Estimates from a network trained on simulations for real and hypothetical materials

Al6Sc2Y (P6/mmm) by ML-r2SCAN, from the Fermi surface → average unscreened plasma frequency 4.72 eV
Pt3Sn4CoBa2 (P6_3/mmc) by ML-DFT-r2SCAN → plasma frequency 3.00 eV